{"compound": "CaLa2MnFe2Sn3O12", "space_group": "P-1", "method": "ML-r2SCAN+U+rVV10 and HSE06", "refractive index": 2.19}
{"compound": "Ca2NI", "space_group": "R-3m", "method": "ML-HSE06", "refractive index": 2.24}
{"compound": "KSrBiTeO6", "space_group": "P-1", "method": "ML-r2SCAN", "refractive index": 2.13}
{"compound": "Tl2PtAs4Se8", "space_group": "P-1", "method": "ML-HSE06", "refractive index": 2.95}
{"compound": "MnAlF6", "space_group": "P-1", "method": "ML-HSE06", "refractive index": 1.498}
{"compound": "Cr2AlAsN3H3", "space_group": "Cmc21", "method": "ML-HSEsol, of the electrons alone, at long wavelengths", "refractive index": 2.71}
{"compound": "YScS3", "space_group": "P-1", "method": "ML-r2SCAN", "refractive index": 2.58}
{"compound": "FeSb(P2O7)2", "space_group": "Pna21", "method": "ML-HSE06", "refractive index": 1.644}
{"compound": "CrOF", "space_group": "P41212", "method": "ML-HSE06, of the electrons alone, at long wavelengths", "refractive index": 1.90}
{"compound": "BeGe3Mo2O10", "space_group": "Cm", "method": "ML-HSE06", "refractive index": 2.00}
{"compound": "NbScO4 (niobium scandium oxide)", "space_group": "Pbcn", "method": "ML-HSE06", "refractive index": 2.19}
{"compound": "tantalum pentoxide", "space_group": "C2", "method": "ML-r2SCANh, of the electrons alone, at long wavelengths", "refractive index": 2.21}
{"compound": "Sr4Ge3O10", "space_group": "Cmce", "method": "ML-r2SCAN", "refractive index": 1.88}
{"compound": "Y3TaO7 (yttrium tantalum oxide)", "space_group": "Cmmm", "method": "ML-HSE06", "refractive index": 2.00}
{"compound": "MoBi2O6 (molybdenum bismuth oxide)", "space_group": "C2/c", "method": "ML-HSE06", "refractive index": 2.35}
{"compound": "BiCrO4F", "space_group": "C2/m", "method": "ML-HSE06", "refractive index": 1.99}
{"compound": "InGaS2", "space_group": "Pmn21", "method": "ML-HSE06", "refractive index": 2.60}
{"compound": "BaLaSiAgSe5", "space_group": "P21", "method": "ML-r2SCAN and r2SCAN+rVV10", "refractive index": 2.57}
{"compound": "MgAlSiO4(OH)", "space_group": "P21/c", "method": "ML-r2SCAN", "refractive index": 1.659}
{"compound": "strontium metaphosphate", "space_group": "P21/c", "method": "ML-r2SCAN", "refractive index": 1.573}
{"compound": "RbNdS2 (rubidium neodymium sulfide)", "space_group": "R-3m", "method": "ML-r2SCAN and r2SCAN+rVV10", "refractive index": 2.13}
{"compound": "Cs2Li3AlO4 (cesium lithium aluminum oxide)", "space_group": "Ibam", "method": "ML-HSE06", "refractive index": 1.73}
{"compound": "TiSiGeN2O2", "space_group": "C2/m", "method": "ML-HSE06", "refractive index": 2.37}
{"compound": "Cu2InGaTe4", "space_group": "I-4", "method": "ML-r2SCAN and r2SCAN+rVV10", "refractive index": 3.41}
{"compound": "K3SiF7", "space_group": "P4/mbm", "method": "ML-r2SCAN", "refractive index": 1.391}
{"compound": "KRb3Ir2C4 (potassium rubidium iridium carbide)", "space_group": "P-1", "method": "ML-r2SCAN", "refractive index": 2.49}
{"compound": "C5H12MnN2O9", "space_group": "P-1", "method": "ML-r2SCAN+U and HSE06", "refractive index": 1.574}
{"compound": "YTa3(SbO4)6", "space_group": "R3", "method": "ML-HSE06", "refractive index": 1.94}
{"compound": "Cs3(TeO3)Cl", "space_group": "P3m1", "method": "ML-r2SCAN0, of the electrons alone, at long wavelengths", "refractive index": 1.598}
{"compound": "RbFe3(CrO4)2(OH)6", "space_group": "R-3m", "method": "ML-r2SCAN+U and HSE06", "refractive index": 1.89}
{"compound": "ZnAlPSe", "space_group": "R3m", "method": "ML-r2SCAN", "refractive index": 2.62}
{"compound": "Zr3GaSn3BiO12", "space_group": "P21/m", "method": "ML-HSE06", "refractive index": 2.28}